Compound; Symmetry; Method; Result
LaCr3O8; C2/m; ML-r²SCAN+U; phonon free energy F_ph(50 K) 73.3 meV/atom
cubic GaP(110)/cubic ZrO2(111); -; ML-r²SCAN+rVV10; dipole-induced potential shift at the interface 0.71 eV